{"compound": "Sc6Ra3Se8S4", "space_group": "Pnma, #62", "system": "(001) facet, from the bulk band edges", "method": "ML-r2SCAN", "ionisation energy [eV]": 5.17}
{"compound": "Mg15CdC8", "space_group": "F-43m", "system": "(100) surface, from the bulk band edges", "method": "ML-r2SCAN", "ionisation energy [eV]": 3.63}
{"compound": "KAlO2", "space_group": "R-3m", "system": "(01-18) surface, from the bulk band edges", "method": "ML-HSE06", "ionisation energy [eV]": 4.68}
{"compound": "TiPb2O5", "space_group": "Fmmm, #69", "system": "(111) facet, from the bulk band edges", "method": "ML-r2SCAN", "ionisation energy [eV]": 5.99}
{"compound": "TaCuBaSe4", "space_group": "P21/m, #11", "system": "(001) facet, from the bulk band edges", "method": "ML-HSE06", "ionisation energy [eV]": 4.51}
{"compound": "Bi2Sr5Se2S6", "space_group": "P-3m1, #164", "system": "(0001) facet, from the bulk band edges", "method": "ML-r²SCAN+rVV10", "ionisation energy [eV]": 6.04}
{"compound": "HSm2VO6", "space_group": "P21/c, #14", "system": "(011) facet, from the bulk band edges", "method": "ML-r2SCAN", "remark": "4f levels left out", "ionisation energy [eV]": 6.35}
{"compound": "CuBaSF", "space_group": "P4/nmm, #129", "system": "(102) facet, from the bulk band edges", "method": "ML-HSE06", "ionisation energy [eV]": 3.90}
{"compound": "Mg2GeSiN4", "space_group": "Pc", "system": "(012) surface, from the bulk band edges", "method": "ML-HSE06", "ionisation energy [eV]": 6.23}
{"compound": "DyNaF4", "space_group": "Pnma, #62", "system": "(122) facet, from the bulk band edges", "method": "ML-r2SCAN", "remark": "4f levels left out", "ionisation energy [eV]": 9.25}
{"compound": "SnMnSr2O6", "space_group": "Fm-3m, #225", "system": "(110) facet, from the bulk band edges", "method": "ML-HSE06", "ionisation energy [eV]": 7.47}
{"compound": "MgSiO3", "space_group": "P-1", "system": "(221) surface, from the bulk band edges", "method": "ML-r2SCAN", "ionisation energy [eV]": 7.73}
{"compound": "PdCeO4", "space_group": "C2/c, #15", "system": "(110) facet, from the bulk band edges", "method": "ML-HSE06", "ionisation energy [eV]": 6.71}
{"compound": "FeHg6H2O4N2·2H2O", "space_group": "P-1, #2", "system": "(100) facet, from the bulk band edges", "method": "ML-HSE06", "ionisation energy [eV]": 5.40}
{"compound": "CoCu4Ge2S7", "space_group": "C2, #5", "system": "(110) facet, from the bulk band edges", "method": "ML-HSE06", "ionisation energy [eV]": 5.97}
{"compound": "UNaF4", "space_group": "P3, #143", "system": "(10-11) facet, from the bulk band edges", "method": "ML-HSE06", "ionisation energy [eV]": 4.32}